Estimates from a network trained on simulations.

With ML-r²SCAN, we obtain for Rh5FeNb4 (P4/mmm) a resistivity × MFP, worst axis of 17.0 ×10⁻¹⁶ Ω m². Calculations on Si14H10F2Y2O2 (P21/c) with ML-r²SCAN+SOC yield a r²SCAN bandgap including SOC of 1.54 eV.